crystal, symmetry, theory, L* value
PtMn₂CoLa₆, "R3, #146", ML-r2SCAN meta-GGA, 79.9
Sn₄AlCu₃Ca₂, "P4̄m2, #115", ML-r2SCAN meta-GGA, 76.9
Mn₃AgGe₆Pt₂₂S₂, "P4̄m2, #115", ML-r2SCAN meta-GGA, 80.5
Sc₆AsP₂S₃, "C2/m, #12", ML-r2SCAN meta-GGA, 56.7
La4RuTe, P21/m, ML-r2SCAN meta-GGA, 73.8
Na8Pd3PtN8, P21/m, ML-r2SCAN meta-GGA, 58.6
Pt₃Fe₂Ge₅, "Ibam, #72", ML-r2SCAN meta-GGA, 77.5
GaIn₄RhY, "P4/mmm, #123", ML-r2SCAN meta-GGA, 82.1
RhMnO₄, "I4₁md, #109", ML-r²SCAN+U, 62.1
Hf5Ru4Si, R-3m, ML-r2SCAN meta-GGA, 76.4
BiCa3N2, P63/mmc, ML-r2SCAN meta-GGA, 62.0
CrPt8Ga2, C2/m, ML-r2SCAN meta-GGA, 82.9
Cu₄Ti₃Ge₄, "Immm, #71", ML-r2SCAN meta-GGA, 76.4
MgAg₄Ba₅, "P4/mmm, #123", ML-r2SCAN meta-GGA, 65.3
Pd₄AgAl₂MnSc₂, "C2/m, #12", ML-r2SCAN meta-GGA, 75.6
YNiFeGa, P63mc, ML-r2SCAN meta-GGA, 77.2
La3Al5, Cmcm, ML-r2SCAN meta-GGA, 77.9
SnGaY₂, "P4/mmm, #123", ML-r2SCAN meta-GGA, 78.1
InRhNiMn, "F4̄3m, #216", ML-r2SCAN meta-GGA, 75.2
Cu2Ag6Al, C2/m, ML-r2SCAN meta-GGA, 90.4
Co₈Y₈SeS₃, "Pmm2, #25", ML-r2SCAN meta-GGA, 72.8
Ni₁₆Co₁₁Fe₇V, "I4/mmm, #139", ML-r2SCAN meta-GGA, 83.6
Al₁₂CuY₄, "Im3̄m, #229", ML-r2SCAN meta-GGA, 82.9
HgTb₂Ge₂, "P4/mbm, #127", ML-r2SCAN meta-GGA, 75.7